{"compound": "ordered Mg₀.₂₅Cd₀.₇₅Se", "space_group": "I4̄2m, #121", "method": "ML-r²SCAN and r²SCAN+rVV10", "static ε_r": 8.9}
{"compound": "Cr3V on amorphous HfO2", "method": "ML-r²SCAN", "remark": "a learned potential made the glass; this method failed a lab check", "metal gate effective work function [eV]": 3.88}
{"compound": "β-Al₀.₅In₀.₂₅Ga₁.₂₅O₃/β-Al₁.₅In₀.₂₅Ga₀.₂₅O₃ heterojunction grown on β-Al₀.₂₅Ga₁.₇₅O₃(2̄01)", "method": "an ML model of a dielectric-dependent hybrid + spin-orbit coupling", "remark": "this method failed a lab check", "conduction band discontinuity ΔE_c (positive if higher in the second layer) [eV]": 0.74}
{"compound": "Mn₇CdBr₂Cl₁₄", "space_group": "Pbcm, #57", "method": "ML-HSE06", "high-frequency dielectric constant": 3.39}
{"compound": "Ca₄Bi₂O(001) (I4/mmm)/HoCuOS(100) (P4/nmm) heterojunction", "method": "ML-r²SCAN+rVV10 with HSE06 band edges", "remark": "4f levels left out", "valence band discontinuity ΔE_v (positive if higher in the film) [eV]": 1.84}
{"compound": "ZnV₂TeO₈", "space_group": "P2₁/c, #14", "method": "ML-r²SCAN+U", "rigidity modulus [GPa]": 26.4}
{"compound": "a-Ga₆₃As₃₇ (at.%)", "method": "ML-r²SCAN+D3", "remark": "a learned potential made the glass", "estimated E_gap (excl. tail states) [eV]": 1.65}
{"compound": "RuPS", "space_group": "P2₁/c, #14", "system": "hydrogen at an interstitial site", "method": "ML-r²SCAN with HSE06 band edges", "remark": "further charges may be stable", "(0/−) charge transition level above the VBM [eV]": 1.03}